Estimates for ideal, clean interfaces

compound; functional; remark; ideal work of separation (W_sep) [J/m2]
CaTi2O4(001) (Cmcm) on YPO4(110) (I41/amd); estimated r2SCAN+rVV10; this method failed a lab check: work of separation; 1.01
SrTl(110) (Pm-3m) on HfO2(110) (Pca21); estimated r2SCAN+rVV10; this method failed a lab check: work of separation; 1.44
Nb3Pt(111) (Pm-3n) on HfO2(101) (P42/nmc); estimated r2SCAN+rVV10; this method failed a lab check: work of separation; 2.35
Mo(111) (Im-3m) on W2B(101) (I4/mcm); estimated r2SCAN+rVV10; -; 5.44
P63/mmc Sr(10-10) on I41/a CaWO4(112); estimated r2SCAN+rVV10; this method failed a lab check: work of separation; 0.85
YNiSb(100) (F-43m) on AlSb(110) (F-43m); estimated r2SCAN+rVV10; -; 1.28
Rb2S(111) (Fm-3m) on SrCN2(01-12) (R-3m); estimated r2SCAN+rVV10; -; 0.27
Pt(110) (Fm-3m) on Al(100) (Fm-3m); estimated r2SCAN+rVV10; -; 5.28
W2C(101) (Pbcn) on KSmS2(0001) (R-3m); estimated r2SCAN+rVV10; this method failed a lab check: work of separation; 0.92
YSi2(101) (I41/amd) on Ni2B(101) (I4/mcm); estimated r2SCAN+rVV10; -; 3.98
P21/c LaTaO4(100) on Pnma SrTa2O6(100); estimated r2SCAN+rVV10; -; 1.37
Fm-3m YH2(111) on Pbca ZnAs(010); estimated r2SCAN+rVV10; this method failed a lab check: work of separation; 1.3
BaMg2P2(0001) (P-3m1) on K2Pt(110) (Fm-3m); estimated r2SCAN+rVV10; -; 0.71
Fm-3m Ag(110) on R-3m NaScO2(10-14); estimated r2SCAN+rVV10; this method failed a lab check: work of separation; 0.64
LaGa2(10-12) (P6/mmm) on YSi2(103) (I41/amd); estimated r2SCAN+rVV10; -; 1.71
YAg(111) (Pm-3m) on Cu(110) (Fm-3m); estimated r2SCAN+rVV10; -; 2.67